Machine-learning estimates, not calculations

Crystal; Theory; Remark; Work of separation [J/m²]
cesium azide (110) [I4/mcm] with a tin (100) [I4_1/amd] overlayer; ML-estimated r²SCAN+rVV10; this method failed a lab check: work of separation; 0.11
silica (001) [I-42d] with a NdPdBi (100) [F-43m] overlayer; ML-estimated r²SCAN+rVV10; -; 1.95